Estimates, from a fitted model

Columns: ML-estimated formation energy [eV/atom]; ML-estimated θ_D [K]
Sm3Pr2Rb6Cl21 = -2.55, 181
Ca3P2 = -1.28, 364
Li2HfO3 = -3.09, 488
CdH2I4 = -0.42, 108
CuOs2Mg = 0.09, 316
Ir2NCl5 = -0.39, 174
ZrF2 = -3.28, 382
KBrCl2 = -1.19, 148
PrAgF4 = -3.25, 282
K2H2SO5 = -1.77, 312
Ga4H4 = 0.00, 291
WCu2Ga2ZnO8 = -1.80, 393
VBeKO2F4 = -2.94, 317
KGdCl4 = -2.53, 202
Bi7O5Cl11 = -1.23, 182
La2AgPt10Au = -0.56, 257
orthorhombic AlBrO (#59) = -2.54, 340
Ni2Li = -0.06, 416
HfF = -2.21, 275
monoclinic Cd5O9Au3F (#8) = -0.90, 252
BaNaPS4 = -1.36, 228
LiTmTe2 = -1.44, 200
orthorhombic KNO4 (#62) = -0.78, 245
YHO2 = -2.92, 473